compound, space group, system, functional, remark, result
Li2CuSbS4, I-42m, (211) surface, ML-r²SCAN+rVV10, -, surface energy 0.5 J/m2
La2Al7Cu12Ag15, P213, -, ML-r²SCAN, -, shear modulus 38 GPa
melt-quenched amorphous Hf₂₆.₃Al₉.₃Y₃.₁O₄₁.₇N₁₉.₆, -, -, ML-r²SCAN+rVV10, a learned potential made the glass, Young's modulus 158 GPa
ML MoSSe (Se side down) supported on Tl(0001), -, -, ML-r²SCAN+rVV10, -, unrelaxed work of separation 0.5 J/m²
BaMgGe, Pnma, interstitial Ba, ML-r²SCAN with HSE06 band edges, further charges may be stable, transition level above valence band (+1/0) 0.3 eV
Hf3In, Pm-3m, -, ML-r²SCAN, -, predicted band gap 0.0 eV
Zr4FeMg, P4/mcc, -, ML-r²SCAN, -, plasma frequency 2.2 eV
orthorhombic Ca₂MgAs₂, Cmc2₁, Al(Mg) defect, ML-r²SCAN+rVV10 with HSE06 band edges, further charges may be stable, transition level above valence band (+1/0) 1.9 eV
melt-quenched amorphous tellurium strontium boron silicon oxide (Te₀.₃₅Sr₀.₂₈B₀.₂₁Si₀.₁₆O₁.₆₁₅), -, -, ML-r²SCAN+rVV10, a learned potential made the glass, Young's modulus 45 GPa
orthorhombic Ba₈Y₉Ga₂₁Pd₆Au₆, Pmm2, -, ML-r²SCAN, -, plasma frequency 2.5 eV
tetragonal Ca₃Cd₂Sc₂P₂O₅ (301), I4/mmm, -, ML-r²SCAN, -, surface energy 0.9 J/m2
triclinic Pu₃Al₂In₂, P1̄, -, ML-r²SCAN, -, predicted band gap 0.0 eV
As, R-3m, dilute S solute, ML-r²SCAN+rVV10, -, heat of solution from its element 0.1 eV
YAu/β-Ga₂O₃(001) stack, -, -, ML-r²SCAN with HSE06 band edges, this method failed a lab check, electron barrier -0.1 eV
hexagonal BaGeSi₃O₉, P6̄c2, -, an ML model of an optimally tuned hybrid with spin-orbit coupling, -, predicted band gap 7.8 eV
TiRuS₄ homobilayer, -, -, ML-r²SCAN+rVV10, this method failed a lab check, work of separation 0.36 J/m²